Estimates, from a fitted model

Columns: ML-estimated characteristic Debye temperature [K]; ML-estimated Youngs modulus [gigapascals]; ML-estimated thermal conductivity [W/(m K)]
Y3Mg7Cr, 314, 68, 8.3
Li2Ti2Sb2O, 252, 83, 2.11
LaAl0.15Ni4.85, 368, 162, 31.4
LaAsPt, 238, 111, 2.10
In0.9Pb0.1, 109, 18.9, 31.7
Pd8Fe (#139), 290, 167, 49.2
YRu2, 263, 120, 13.8
K2Na4Be2S5, 319, 37.5, 1.62
Mg4Sn6Pd7, 255, 98, 41.7
HfPdTiVZr, 260, 124, 5.6
MgGeMo, 346, 152, 6.0
LiS2O7, 338, 31.1, 1.96
RhFeSb, 277, 123, 18.5
Mg3V2Ge3O12, 569, 177, 4.17
Fe0.06Hg1.94Os2O7, 262, 119, 2.61
DyZrNb, 203, 74, 12.8
LiV, 334, 47.1, 24.9
Eu5In4Sb5, 180, 57, 1.26
ScAl2Pd5, 332, 175, 35.2
AlAs2Os2, 286, 192, 8.9
Au0.32Ag0.68Te2, 172, 46.1, 0.71
RbGe2, 202, 35.5, 5.7
ZrNb2, 201, 65, 16.2
LaHg3Ru4O12, 356, 160, 1.98